{"formula": "Fe2AuGa", "sg": "P4/mmm", "case": "(111) surface", "xc": "ML-r2SCAN", "adsorption energy E_ads of H at the r2SCAN level [eV]": -0.54}
{"formula": "Si2C3H6(0001) surface", "sg": "R-3c", "xc": "ML-r2SCAN", "adsorption energy E_ads of O at the r2SCAN level [eV]": 1.68}
{"formula": "Y3Mg2(001) surface", "sg": "Pmn21", "xc": "ML-r2SCAN", "adsorption energy E_ads of H at the r2SCAN level [eV]": -1.12}
{"formula": "Y6Bi3Sb2Se", "sg": "C2/m", "case": "(001) surface", "xc": "an ML model of the study of adsorption in HSE06+D4 (starting from r²SCAN's structures)", "O adsorption energy (HSE06+D4) [eV]": -1.59}
{"formula": "Np2MgCrS6(021) surface", "sg": "P-1", "xc": "an ML model of the study of adsorption in HSE06 (starting from r²SCAN's structures)", "E_ads of CO (HSE06) [eV]": -0.60}
{"formula": "LaMn2Al8Sb4W4(201) surface", "sg": "P4/mbm", "xc": "ML-RPBE", "hydrogen adsorption energy calculated with the RPBE functional [eV]": -0.57}
{"formula": "Ti2RhBe", "sg": "Fm-3m", "case": "(110) surface", "xc": "ML-RPBE", "hydrogen adsorption energy calculated with the RPBE functional [eV]": -0.82}
{"formula": "Ni5Ir4", "sg": "I4/mmm", "case": "(301) surface", "xc": "an ML model of the study of adsorption in HSE06+D4 (starting from r²SCAN's structures)", "ΔE_ads(OH) at the HSE06-D4 level [eV]": -0.14}
{"formula": "YZr2Bi(111) surface", "sg": "Cmcm", "xc": "ML-RPBE", "DFT-RPBE CO adsorption energy [eV]": -2.72}
{"formula": "Sr2Bi2O5", "sg": "P-3", "case": "(0001) surface", "xc": "ML-RPBE", "hydrogen adsorption energy calculated with the RPBE functional [eV]": 0.63}
{"formula": "TaNb2Te(110) surface", "sg": "Ama2", "xc": "an ML model of the study of adsorption in HSE06 (starting from r²SCAN's structures)", "H adsorption energy (HSE06) [eV]": -1.02}
{"formula": "Ni3Ga13Cu2(010) surface", "sg": "Cmmm", "xc": "an ML model of the study of adsorption in HSE06 (starting from r²SCAN+rVV10's structures)", "O adsorption energy (HSE06) [eV]": 0.44}
{"formula": "Cr2P", "sg": "C2/m", "case": "(001) surface", "xc": "ML-r2SCAN", "adsorption energy E_ads of H at the r2SCAN level [eV]": -0.47}
{"formula": "zinc diselenide (ZnSe2)", "sg": "Pnnm", "case": "(010) face", "xc": "an ML model of the study of adsorption in HSE06+D4 (starting from r²SCAN's structures)", "ΔE_ads(H2O) at the HSE06-D4 level [eV]": -0.51}
{"formula": "Zr10N8H(11-2) surface", "sg": "P-1", "xc": "ML-RPBE", "sulfur adsorption energy calculated with the RPBE functional [eV]": -2.76}
{"formula": "LiCrBi3Sb12Te8(100) surface", "sg": "P2/m", "xc": "ML-r2SCAN", "OH adsorption energy using the regularized-restored SCAN (r²SCAN) functional [eV]": 0.12}
{"formula": "AgSb3(0001) surface", "sg": "R-3m", "xc": "an ML model of the study of adsorption in HSE06+D4 (starting from r²SCAN's structures)", "ΔE_ads(OH) at the HSE06-D4 level [eV]": 0.52}
{"formula": "YCr4Ir8(100) surface", "sg": "I4/mmm", "xc": "ML-RPBE", "chlorine adsorption energy calculated with the RPBE functional [eV]": -1.62}
{"formula": "Fe3SnAl2(110) surface", "sg": "Pmmm", "xc": "ML-RPBE", "hydrogen adsorption energy calculated with the RPBE functional [eV]": -0.43}
{"formula": "Ti2Pd8Au(100) surface", "sg": "P1", "xc": "ML-RPBE", "DFT-RPBE OH adsorption energy [eV]": -0.78}
{"formula": "chalcopyrite MgSnP2(001) surface", "xc": "an ML model of the study of adsorption in HSE06+D4 (starting from r²SCAN's structures)", "S adsorption energy (HSE06+D4) [eV]": -0.94}
{"formula": "Ru2Ga(0001) surface", "sg": "P-3m1", "xc": "ML-RPBE", "oxygen adsorption energy calculated with the RPBE functional [eV]": 0.30}
{"formula": "U12Te9As3Se5(0001) surface", "sg": "R-3m", "xc": "ML-RPBE", "DFT-RPBE OH adsorption energy [eV]": -0.78}
{"formula": "HgRhIn4(112) surface", "sg": "Cmcm", "xc": "an ML model of the study of adsorption in HSE06+D4 (starting from r²SCAN's structures)", "ΔE_ads(CO) at the HSE06-D4 level [eV]": -1.64}
{"formula": "Ti5Sn2H8", "sg": "I4/mmm", "case": "(110) surface", "xc": "ML-r2SCAN", "adsorption energy E_ads of F at the r2SCAN level [eV]": -1.76}
{"formula": "Nb7O6Al8Sn7(001) surface", "sg": "Amm2", "xc": "ML-r2SCAN", "adsorption energy E_ads of H at the r2SCAN level [eV]": -0.13}
{"formula": "HfV2W(110) surface", "sg": "Fm-3m", "xc": "ML-RPBE", "DFT-RPBE OH adsorption energy [eV]": -1.85}
{"formula": "Sr3In2O5F2(001) surface", "sg": "I4/mmm", "xc": "ML-RPBE", "chlorine adsorption energy calculated with the RPBE functional [eV]": 0.14}
{"formula": "Pd3AgS(001) surface", "sg": "Pma2", "xc": "ML-RPBE", "DFT-RPBE CH3 adsorption energy [eV]": 1.09}
{"formula": "BeSnAs2(110) surface", "sg": "I-42d", "xc": "ML-r2SCAN", "adsorption energy E_ads of H at the r2SCAN level [eV]": -0.32}
{"formula": "TiNiZn5", "sg": "P4/mmm", "case": "(001) surface", "xc": "ML-RPBE", "DFT-RPBE CO adsorption energy [eV]": -0.92}
{"formula": "MnRh10P4Al5(132) surface", "sg": "I4/m", "xc": "ML-RPBE", "nitrogen adsorption energy calculated with the RPBE functional [eV]": 0.27}